# Surrogate-model predictions for real and hypothetical materials (not simulated directly)

Calculations on the Pt₂Ag(0001) surface [P3̄m1] with ML-r²SCAN yield a surface energy per unit area of 1.25 J m-2. With ML-HSE06+SOC, we obtain for the interface of CdSe with Al₀.₆₈₇₅Ga₀.₃₁₂₅Sb grown on GaSb(001) (remark: this method failed a lab check) a VBO (CdSe − Al₀.₆₈₇₅Ga₀.₃₁₂₅Sb) of -1.25 eV. Calculations on the Sc₆InGa₂(011) surface [Immm] with ML-RPBE yield a RPBE-calculated hydrogen adsorption energy ΔE_H* of -1.04 eV. With ML-r²SCAN, we obtain for AcAs [F4̄3m] (remark: without LO-TO splitting) a highest phonon wavenumber at q = 0 (without LO–TO splitting) of 123 1/cm. With an ML model of the study of adsorption in HSE06 (starting from r²SCAN's structures), we obtain for the IrIn(0001) surface [P6/mmm] an energy of oxygen adsorption with the Heyd–Scuseria–Ernzerhof (HSE06) functional of 0.71 eV. With ML-r²SCAN, we obtain for Cu2CdGeS4 [I-4] (at 300 K) an isotopically pure lattice thermal conductivity of 4.4 W/m-K. Calculations on the LaLu₃Pa₄O₁₆(112) surface [P4̄m2] with ML-r²SCAN yield a surface energy per unit area of 1.00 J m-2. Calculations on amorphous Si63Y19Mg18 oxynitride with 38% N with an ML model of a learned potential yield a specific mass of 3.31 g/cm3.